Neural-network predictions for real and hypothetical materials (not calculations).

With ML-r2SCAN+rVV10, we obtain for Cs3Tb2DyTe6 (C2/m) an energy separation ΔE to the next valence band of 0.002 eV.
Calculations on alpha-dysprosium(III) sulfide with ML-r²SCAN yield an energy separation ΔE to the next valence band of 0.166 eV.
With ML-r²SCAN, we obtain for Ga6WS12 (R-3) an energy separation ΔE to the next valence band of 0.010 eV.
Calculations on Ga3F7S (C2/m) with ML-r2SCAN+rVV10 yield an energy separation ΔE to the next valence band of 0.255 eV.
With ML-r²SCAN, we obtain for AcCuSnSeTe2 (Cmcm) an energy separation ΔE to the next valence band of 0.013 eV.
With ML-r²SCAN, we obtain for CdAl4P4S (R3m) an energy separation ΔE to the next valence band of 0.000 eV.
With ML-r²SCAN, we obtain for strontium metavanadate (SrV2O6) (P-31m) an energy separation ΔE to the next valence band of 0.139 eV.
Calculations on Tl5ICl4 (R-3m) with ML-r2SCAN+rVV10 yield an energy separation ΔE to the next valence band of 0.427 eV.
Calculations on Na2CaZn2S4 (C2/m) with ML-r²SCAN yield an energy separation ΔE to the next valence band of 0.148 eV.
Calculations on K4TlI5 (P31c) with ML-r2SCAN+rVV10 yield an energy separation ΔE to the next valence band of 0.582 eV.
Calculations on Be3SbI3 (Pm) with ML-r2SCAN+rVV10 yield an energy separation ΔE to the next valence band of 0.321 eV.
Calculations on AgBaF3 (R3c) with ML-r²SCAN yield an energy separation ΔE to the next valence band of 0.002 eV.
With ML-r²SCAN, we obtain for CaLa2Al2O7 (P2/c) an energy separation ΔE to the next valence band of 0.001 eV.
With ML-r²SCAN, we obtain for CsAuH4 (C2/c) an energy separation ΔE to the next valence band of 0.042 eV.
Calculations on Be2SnGe2As4P2 (I-4) with ML-r²SCAN yield an energy separation ΔE to the next valence band of 0.008 eV.
Calculations on Rb2BeBiH (P2_1/m) with ML-r2SCAN+rVV10 yield an energy separation ΔE to the next valence band of 0.025 eV.
Calculations on ScAsTeS3 (P-1) with ML-r2SCAN+rVV10 yield an energy separation ΔE to the next valence band of 0.332 eV.
Calculations on LiFe2TaO6 (P2_1/c) with ML-r²SCAN yield an energy separation ΔE to the next valence band of 0.000 eV.
Calculations on KTaV2O8 (Pnma) with ML-r²SCAN yield an energy separation ΔE to the next valence band of 0.000 eV.
Calculations on LiCuB3N3I2 (P2) with ML-r2SCAN+rVV10 yield an energy separation ΔE to the next valence band of 0.070 eV.
Calculations on KLi2AcSb2 (P-3m1) with ML-r2SCAN+rVV10 yield an energy separation ΔE to the next valence band of 0.006 eV.
With ML-r2SCAN+rVV10, we obtain for Cd4Sb3PH16Br12 (Pnma) an energy separation ΔE to the next valence band of 0.000 eV.
Calculations on cesium hexafluoroplatinate(IV) (Cs2PtF6) (Fm-3m) with ML-r2SCAN+rVV10 yield an energy separation ΔE to the next valence band of 0.000 eV.
With ML-r²SCAN, we obtain for RbSrAuC4 (P4/mmm) an energy separation ΔE to the next valence band of 0.037 eV.